| Compound | Theory | Remark | E<sub>form</sub> [eV/atom] |
|---|---|---|---|
| amorphous Ge22Sb26Se52 | ML-r2SCAN+D3 | a learned potential made the glass | -0.13 |
| glassy antimony-tellurium-sulfur (7 at.% Sb, 12 at.% Te and 81 at.% S) | ML-r2SCAN+D3 | a learned potential made the glass | 0.05 |
| amorphous Sb12Si7Ga5Se76 | ML-r2SCAN+D3 | a learned potential made the glass | -0.16 |
| glassy germanium-antimony-tellurium (28 at.% Ge, 25 at.% Sb and 47 at.% Te) | ML-r2SCAN+D3 | a learned potential made the glass | 0.05 |
| glassy Ge<sub>24.3</sub>Al<sub>10.9</sub>O<sub>64.9</sub> | ML-r²SCAN | a learned potential made the glass | -2.39 |
| glassy La<sub>17.4</sub>Al<sub>14.7</sub>Ge<sub>6.6</sub>O<sub>61.3</sub> | ML-r²SCAN | a learned potential made the glass | -3.23 |
| amorphous Al52Te48 oxide | ML-r²SCAN | a learned potential made the glass | -2.25 |
| glassy Si<sub>20.6</sub>La<sub>11.4</sub>Mg<sub>4.8</sub>O<sub>63.2</sub> | ML-r²SCAN | a learned potential made the glass | -3.21 |